{"formula": "Zr5Ge3Te", "sg": "P63/mcm", "case": "(10-12) surface", "xc": "ML-r2SCAN meta-GGA", "electron work function [eV]": 3.59}